Surrogate-model predictions for possibly hypothetical materials (not simulated directly)

Within ML-HSE06 + SOC, the InAlAs (68.75% In)/AlAs interface, coherently strained to (001)-oriented InAs (remark: this method failed a lab check) is found to have a conduction band offset of AlAs with respect to In0.6875Al0.3125As of 0.42 eV.
Te0.83Zr0.11Ge0.06 glass was studied in ML-r2SCAN+rVV10 (remark: a learned potential made the glass), where its density equals 5.53 g/cm^3.
silicon calcium oxynitride glass (Ca/(Si+Ca) = 0.09, N/(N+O) = 0.2) was studied in ML-r2SCAN+rVV10 (remark: a learned potential made the glass), where its density equals 2.50 g/cm^3.
Zr0.56Al0.31Ta0.13O1.91 glass was studied in ML-r2SCAN+rVV10 (remark: a learned potential made the glass), where its density equals 5.38 g/cm^3.
Within ML-r2SCAN, Zr2IrSi (space group #26) is found to have a modulus of rigidity of 68 GPa.
Ba2In8Ni2Sn2Au3 (space group #160) was studied in ML-r2SCAN, where its intrinsic resistivity at 300 K equals 28.6 μΩ cm.
Within ML-r2SCAN, the (010) surface of Co2AlB2 (space group #65) is found to have a γ_surf of 1.94 J/m^2.
Within ML-r2SCAN+rVV10, As0.46Nb0.36Se0.18 glass (remark: a learned potential made the glass) is found to have a density of 6.07 g/cm^3.
the a-SiO2/a-HfO2 interface with In–Ti oxide interlayer (cation ratio 50:50) was studied in ML-r2SCAN (remark: a learned potential made the glass; this method failed a lab check; the HfO2 is largely crystalline), where its threshold voltage shift equals -0.092 V.
Y5Co3 (space group I4/mcm) was studied in ML-r2SCAN, where its ħω_p equals 1.65 eV.
Within ML-r2SCAN+rVV10, S0.72Se0.18Ge0.1 glass (remark: a learned potential made the glass) is found to have a Young's modulus of 10.6 GPa.
Within ML-r2SCAN+rVV10, MnScNaCl6 (space group #149) is found to have an effective hole mass of 6.9 mₑ.
Within ML-r2SCAN, Co7Ge4 (space group #187) is found to have an intrinsic resistivity at 300 K of 65 μΩ cm.
Within ML-r2SCAN+U and HSE06, Na2LiV3Co3O12 (space group #176) is found to have a high-frequency dielectric constant of 3.80.
The (01-15) surface of Li3Y6CoSb5O22 (space group R3) was studied in ML-r2SCAN, where its IP equals 4.65 eV.
Ca2MgMoN4 (space group #31) was studied in ML-r2SCAN, where its high-frequency dielectric constant equals 4.99.
Within ML-r2SCAN, quasi-harmonic to first order, Nd3Ni6Ge2 (space group #229) is found to have a direction-averaged linear expansion coefficient αL(300 K) computed with the r2SCAN functional of 14.1 10⁻⁶/K.
Within ML-r2SCAN with HSE06 band edges, a Ti substitutional on Al (TiAl) in GaAlO3 (space group #155) (remark: further charges may be stable) is found to have a (+1/0) thermodynamic transition level above the valence band edge of 4.26 eV.
Ti2As (space group #139) was studied in ML-r2SCAN, where its ħω_p equals 3.30 eV.
Within ML-r2SCAN with HSE06 band edges, VH2 on α-Ga2O3(0001) (remark: this method failed a lab check) is found to have a Schottky barrier Φn of 0.74 eV.
the InSb (110) (F-43m)/Si (111) (Fd-3m) heterointerface, lattice match 2 was studied in ML-r2SCAN+rVV10 with HSE06 band edges, where its valence band offset of InSb with respect to Si equals 0.15 eV.
Within ML-r2SCAN+rVV10 with HSE06 band edges, Os(0001) on TiO2-ended BaTiO3(001) (cubic perovskite structure) is found to have a Schottky barrier Φn of 0.19 eV.
Within ML-r2SCAN, MgMnAlS4 (space group #62) is found to have a predicted electronic band gap of 0.00 eV.
Within ML-r2SCAN+rVV10, hafnium germanium oxynitride glass (Ge/(Hf+Ge) = 0.48, N/(N+O) = 0.2) (remark: a learned potential made the glass) is found to have a formation energy per atom of -2.42 eV/atom.
Within ML-r2SCAN, magnesium orthovanadate (Mg3V2O8) (space group #166) is found to have an ε(0) of 9.1.
Within ML-r2SCAN, Sr2TiIrO6 (space group #12) (remark: without LO-TO splitting) is found to have a top zone-centre optical mode of 805 cm^-1.
a Rh2Si/AlGaN2 (10-10) stack was studied in ML-r2SCAN with HSE06 band edges (remark: this method failed a lab check), where its Schottky barrier Φn equals 1.99 eV.
glassy Fe0.78Zr0.11Ni0.07Cr0.04 was studied in ML-r2SCAN (remark: a learned potential made the glass), where its density equals 7.57 g/cm^3.
The (22-1) surface of Rb4Re2O9 (space group C2/c) (from the bulk band edges) was studied in ML-r2SCAN, where its IP equals 5.56 eV.
Within ML-r2SCAN, Ta2MnRu3 (space group #123) is found to have a predicted electronic band gap of 0.00 eV.
Within ML-r2SCAN+rVV10 with HSE06 band edges, Cr (110) (Im-3m) on a BeAl2O4 (100) (Pnma) substrate (remark: this method failed a lab check) is found to have a Schottky barrier Φn of 4.27 eV.
the Al2O3/Ti3V interface was studied in ML-r2SCAN (remark: a learned potential made the glass; this method failed a lab check), where its gate electrode EWF equals 3.70 eV.